Machine-learning estimates, not calculations

We ran surrogate HSE06 on Ga on Si's site next to interstitial N in zinc-blende SiGe (space group F-43m) (an ordered alloy) and found that its binding energy (positive if they attract) (Ga_Si(-1) + N_i(0) → Ga_Si–N_i(-1)) is 0.11 eV.
When La at a Zn site paired with the S vacancy in zinc-blende ZnS is calculated with surrogate HSE06, the fixed-charge binding energy (q = 0) is 1.54 eV.
We ran surrogate HSE06 on a complex of Mo at a Ga site and the O vacancy in beta-Ga2O3 and found that its binding energy of the 0 complex is 0.4 eV.
We ran ML-r2SCAN on the +1 state of Cr on interstitial sites in GaN (wurtzite) and found that its migration barrier is 1.33 eV.
When the P_Ge-Cl_i pair in α-quartz GeO2 is calculated with ML-predicted HSE06, the Fermi-level-dependent binding energy at the conduction band's bottom is 0.96 eV.
When the 1NN complex of the Ag_Zr substitutional defect with Ca on the Zr sublattice in monoclinic ZrO2 (space group P21/c) is calculated with ML-predicted HSE06, the defect-pair binding energy for Ag_Zr(-1) + Ca_Zr(0) → Ag_Zr–Ca_Zr(-1) is 1.02 eV.
We ran ML-estimated HSE06 on arsenic on a lattice site adjacent to vanadium at an interstitial site in Si (silicon) and found that its E_bind (As_Si[+] + vanadiumᵢ[0] + e⁻ → (As_Si–vanadiumᵢ)[0], isolated defects minus complex) is 0.49 eV.
When the Cl-on-Si substitution as a nearest neighbour of one B atom in place of a host Si atom in 4H-SiC is calculated with ML-HSE06 (remark: shallow levels aren't counted), the depth of the 0/-1 level below the CBM is 0.59 eV.
When a complex of substitutional Ta on the Al sublattice and Ta replacing an Al atom in zinc-blende AlAs is calculated with ML-HSE06, the energy lowering upon pairing, Ta_Al(+1) + Ta_Al(+1) → Ta_Al–Ta_Al(+2) is 0.13 eV.
When the Al_Zn-Cr_i pair in wurtzite ZnO (space group P63mc) is calculated with ML-estimated HSE06, the binding energy for Al_Zn(+1) + Cr_i(+3) → Al_Zn–Cr_i(+4) is -1.57 eV.
We ran ML-estimated HSE06 on the Ga_N-Zn_B pair in BN (space group F-43m) (remark: shallow levels aren't counted) and found that its +2/+1 transition level relative to the CBM (downward) is 4.77 eV.
We ran surrogate HSE06 on a single C atom replacing In adjacent to Y occupying one In site in zinc-blende InP and found that its binding energy, neutral complex from neutral partners is 0.3 eV.
We ran surrogate HSE06 on one Na atom in an interstitial position with substitutional Ag on the Si site as its nearest neighbour in hafnon, HfSiO4 and found that its neutral binding energy is 6.54 eV.
We ran ML-HSE06 on the O_As-W_Ga complex in zinc-blende GaAs (remark: shallow levels aren't counted) and found that its 0/-1 level, VBM-referenced is 1.3 eV.
When a single Fe atom replacing Hf with substitutional N on the O site as its nearest neighbour in monoclinic HfO2 is calculated with ML-HSE06, the binding energy of the complex formed via Fe_Hf(-1) + N_O(+3) → Fe_Hf–N_O(+2) is 2.08 eV.
When a complex of an extra N atom between lattice sites and As on the Si sublattice at nearest-neighbour separation in quartz (SiO2) (space group P3221) is calculated with ML-estimated HSE06, the energy gain upon As_Si(+1) + N_i(+2) → As_Si–N_i(+3) is -2.21 eV.
When Ca atom at an interstitial site in the +2 charge state in WS2 (bulk 2H) is calculated with ML-estimated r2SCAN, the diffusion barrier is 1.4 eV.
When phosphorus substituting for carbon next to an extra, interstitial manganese atom in diamond is calculated with ML-estimated HSE06 (remark: shallow levels aren't counted), the transition level above valence band (0/-1) is 5.23 eV.
When the Hf_Ga-P_In complex in CuAu-I ordered InGaAs2 (an ordered alloy) is calculated with ML-predicted HSE06, the binding energy (Fermi level at mid-gap) is -0.11 eV.
When the Sr_Ce-W_Ce complex in fluorite CeO2 is calculated with ML-estimated HSE06, the fixed-charge binding energy for Sr_Ce(-2) + W_Ce(0) → Sr_Ce–W_Ce(-2) is 0.28 eV.
When the Cl_N-W_Al complex in wurtzite AlN (space group P63mc) is calculated with surrogate HSE06, the fixed-charge binding energy for Cl_N(0) + W_Al(-1) → Cl_N–W_Al(-1) is 2.53 eV.
When Pt on Ge's site next to interstitial C in germanium is calculated with ML-estimated HSE06 (remark: shallow levels aren't counted), the depth of the -1/-2 level below the CBM is 0.04 eV.
When Ni on Mo's site next to a vacancy of S in 2H-MoS2 (space group P63/mmc) is calculated with ML-HSE06, the binding energy of the -2 complex is 0.62 eV.
We ran surrogate HSE06 on Lu in place of one Hf atom paired with Sc replacing a Hf atom in HfZrO4 (space group Pc) (an ordered alloy) and found that its binding energy (positive if they attract) (Lu_Hf(+1) + Sc_Hf(+1) → Lu_Hf–Sc_Hf(+2)) is 0.85 eV.
We ran estimated HSE06 on one Be atom in place of a host Zr atom and Mo at a site normally held by Si side by side in zircon-type ZrSiO4 and found that its energy gain upon Be_Zr(0) + Mo_Si(+2) → Be_Zr–Mo_Si(+2) is 0.82 eV.
We ran surrogate HSE06 on a nearest-neighbor pair of a Cr_i interstitial and Y substituting for In in crystalline InGaZnO4, with Ga and Zn ordered in rows (remark: shallow levels aren't counted) and found that its (+4/+3) level measured from the valence band maximum is 0.12 eV.
When substitutional Cu on the Ga sublattice diffusing with a Ga vacancy in the +1 charge state in GaSb (space group F-43m) (zinc-blende) is calculated with ML-r2SCAN, the rate-limiting migration barrier is 1.27 eV.
We ran ML-predicted r2SCAN on Br migration by the vacancy mechanism in Y3Al5O12 (space group Ia-3d) (garnet, on O's site, paired with a vacancy of O, charge +1) and found that its rate-limiting migration barrier is 3.7 eV.
When a single Fe interstitial as a nearest neighbour of Al occupying one Cu site in cuprite Cu2O is calculated with estimated HSE06 (remark: shallow levels aren't counted), the distance of the +2/+1 level below the conduction band is 1.2 eV.
When a complex of C in place of one O atom and an O_i interstitial in bixbyite In2O3 is calculated with estimated HSE06 (remark: shallow levels aren't counted), the (+5/+4) level measured from the valence band maximum is 0.57 eV.
We ran ML-r2SCAN on mobile interstitial Zr in the 0 charge state in Al2O3 (corundum) and found that its activation energy for migration is 2.15 eV.
We ran surrogate r2SCAN on the 0 state of mobile interstitial Mn in orthorhombic Si2N2O and found that its kinetic barrier to long-range diffusion is 0.43 eV.